Machine-learning estimates, not calculations

{"compound": "HfO2", "space_group": "Pca21", "system": "As on O's site next to interstitial O", "method": "ML-estimated HSE06 hybrid DFT", "binding energy of the complex (As_O⁻¹ + Oᵢ⁻² → (As_O-Oᵢ)⁻³, > 0 is attractive) [eV]": 0.25}
{"compound": "beta-gallium(III) oxide", "space_group": "C2/m", "system": "Al_Ga–Niᵢ pair", "method": "ML-predicted HSE06 hybrid DFT", "binding energy of the complex (neutral defects, > 0 is attractive) [eV]": 0.05}